Machine-learning estimates, not calculations

We ran ML-predicted r2SCAN+rVV10 on I4/mmm ZrH2(112) on P63/m Nb3S4(10-10) and found that its interfacial work of separation is 2.56 J m-2.